Estimates, from a fitted model

# ML-estimated bulk modulus [GPa]
MnCo is 168
CeCr0.9Co0.1Sb3 is 76
O3TbTm is 157
InCrOs is 180
Pr0.95La0.05Ni0.79Bi1.98 is 74
Li$_3$Tl$_3$Ag$_4$O$_8$ is 80
NbAl$_2$ is 141
LaIn$_2$B is 73
Mg$_2$Zn (P2$_1$/c, monoclinic) is 45.7
DyNiO$_3$ is 185
Sc$_{0.946}$Fe$_{3.934}$Al$_{1.6}$Si$_{6.4}$ is 160
Ca$_2$V$_4$Te$_2$H$_2$O$_{17}$ is 55
Ca$_3$Cr$_2$(SiS$_4$)$_3$ (Ia$\bar{3}$d, cubic) is 62
Ir$_4$Si$_{12}$Yb is 168
yttrium(III) selenide (Y$_2$Se$_3$) is 55
NaSr$_2$HF$_4$ is 53
AlS2Tl is 33.2
aluminum difluoride (AlF$_2$) is 33.3
Co$_4$Ru$_2$S$_9$ (P$\bar{3}$c1, trigonal) is 110
C$_{0.1}$In$_{0.9}$N is 130
PCdAu is 87
Ti$_{0.82}$Nb$_{0.18}$ is 108
CaCeO$_3$ is 120
P$_2$Se$_2$O$_3$ is 13.2